Estimates for ideal, clean interfaces

According to ML-estimated r2SCAN+rVV10, Li(111) [Im$\bar{3}$m]/Ti$_{3}$Ge(110) [I$\bar{4}$] has a work of separation W$_{sep}$ of 1.74 J/m².